These calculated values have been blurred a little, so none is exact

[approximate HSE06] 4H-SiC in P63mc, Ga on Si's site next to N on C's site: E_bind (positive if bound) for Fermi energy at mid-gap = 0.86 eV
[approximate HSE06] monoclinic HfO2 in P21/c, In on Hf's site next to Sc on Hf's site: E_bind (positive if bound) for In_Hf^0 + Sc_Hf^0 -> (In_Hf–Sc_Hf)^0 = 0.53 eV